A fitted model's guesses for materials that may not exist (not simulated directly):

According to ML-r2SCAN meta-GGA, the (0001) surface plane of CsNdTe2 (No. 166) (remark: 4f levels left out) has an ionization energy of 1.80 eV.
At the ML-r2SCAN meta-GGA level, melt-quenched amorphous N54Nb15S17Ta14 (remark: a learned potential made the glass) shows a formation energy of -1.00 eV/atom.
At the ML-HSE06 + SOC level, the indium phosphide–In0.5625Al0.4375As0.75Sb0.25 heterointerface on a (001) InP substrate (remark: this method failed a lab check) shows a hole barrier from the first layer into the second of -0.61 eV.
At the ML-r2SCAN+rVV10 level, monolayer h-BN on HfN(100) shows a unrelaxed work of separation of 0.54 J/m².
According to ML-r2SCAN meta-GGA, Ba2Pd4Ga3Si (No. 115) has a shear modulus of 17.9 GPa.
At the ML-r2SCAN meta-GGA level, LiScAu (No. 189) shows a formation energy of -0.60 eV/atom.
At the ML-HSE06 hybrid DFT level, Al4Ge3 (No. 220) shows a predicted band gap of 0.05 eV.
According to an ML model of a dielectric-dependent hybrid + SOC, the lead hafnate–KNb0.5Sb0.5O3 heterointerface on a (001) La0.5Bi0.5Al0.5Sc0.5O3 substrate (remark: this method failed a lab check) has a hole barrier from the first layer into the second of 1.44 eV.
At the ML-r2SCAN meta-GGA level, CeHf3S2N3 (No. 123) shows a formation energy of -1.95 eV/atom.
At the ML model of a dielectric-dependent hybrid + SOC level, the Ba0.5Pb0.5TiO3–K0.5Na0.5Ta0.25Nb0.75O3 heterointerface on a (001) Ba0.5Pb0.5TiO3 substrate (remark: this method failed a lab check) shows an electron barrier from the first layer into the second of -0.25 eV.
At the ML-r2SCAN+U level, Ca2Cr3BiP6O24 (No. 4) shows a mean electron effective mass of 15.3 m_e.
According to ML-DFT (PBEsol), ZnAl2 (No. 63) has a phonon-limited resistivity at 300 K of 4.32 μΩ cm.
According to ML-r2SCAN+rVV10 with HSE06 band edges, a film of gadolinium tantalate (010) [P2/c] on tantalum(V) nitride (001) [Cmcm] (remark: 4f levels left out) has a valence offset (film less substrate) of -3.05 eV.
At the ML-r2SCAN+rVV10 level, chromium (110) on an orthorhombic perovskite-type lanthanum scandate (010) substrate (remark: this method failed a lab check) shows a work of separation of 1.91 J/m².
According to ML-DFT (PBEsol), AlP7 (No. 139) has a phonon-limited resistivity at 300 K of 25.9 μΩ cm.
According to ML-HSE06 hybrid DFT, an oxygen dopant on a chlorine site (OCl) in KTl3Cl4 (No. 65) (remark: further charges may be stable) has a transition level above valence band (0/-1) of 0.67 eV.
At the ML-r2SCAN meta-GGA level, the dilute limit of Co doping in Zr (No. 141) shows a heat of solution from its element of 0.75 eV.
At the ML-r2SCAN+rVV10 level, monolayer BiOCl on Nb(110) shows a unrelaxed work of separation of 1.04 J/m².
According to ML-r2SCAN+rVV10 with HSE06 band edges, osmium (0001) on a lithium niobate-type lithium tantalate (11−20) substrate has an electron barrier of 1.81 eV.
According to ML-r2SCAN+rVV10, TmRhZrRuTe2 (No. 160) has a hole mass of 0.42 m_e.
At the ML-r2SCAN meta-GGA level, the amorphous SiO2/HfO2 interface modified by an oxide layer of 75 at.% Sm and 25 at.% Ce on a cation basis (remark: a learned potential made the glass; this method failed a lab check; the HfO2 is largely crystalline) shows a threshold shift of -0.492 V.
At the ML-r2SCAN+rVV10 with HSE06 band edges level, a phosphorus-on-sulfur antisite defect (PS) in CdGa4P4S (No. 160) (growth conditions giving the lowest defect formation energy) (remark: further charges may be stable) shows a formation energy with Fermi level in mid gap of 0.10 eV.
According to ML-r2SCAN meta-GGA, a-Al76B20Cu4 (remark: a learned potential made the glass) has a density of 3.51 g/cm³.
At the ML-r2SCAN+rVV10 with HSE06 band edges level, RuAl(110) on Li3PO4(110) (lithiophosphate structure) shows an electron barrier of 4.46 eV.
According to ML-r2SCAN meta-GGA, CaRh3Cu2 (No. 191) has a shear modulus of 61 GPa.
At the ML-r2SCAN meta-GGA level, NbCoAu (No. 63) shows a shear modulus of 63 GPa.
According to ML-r2SCAN+rVV10 with HSE06 band edges, an antimony dopant on a germanium site (SbGe) in GeSe (No. 62) (remark: further charges may be stable) has a transition level above valence band (+1/0) of 1.20 eV.
According to ML-r2SCAN meta-GGA, melt-quenched amorphous Si0.84Al0.08Sc0.08O1.257N0.442 (remark: a learned potential made the glass) has a formation energy of -2.41 eV/atom.
According to ML-r2SCAN meta-GGA, Ti3O2Mn (No. 11) has a predicted band gap of 0.00 eV.
According to ML-r2SCAN+rVV10, TcCl3 (2L) (remark: this method failed a lab check) has a work of separation of 0.226 J/m².
At the ML-HSE06 + SOC level, AlAs0.75Sb0.25/GaP on GaAs(001) (remark: this method failed a lab check) shows a hole barrier from the first layer into the second of 0.23 eV.
At the ML-r2SCAN+rVV10 level, C11H11Cl2N3O3 (No. 2) shows a mean electron effective mass of 7.7 m_e.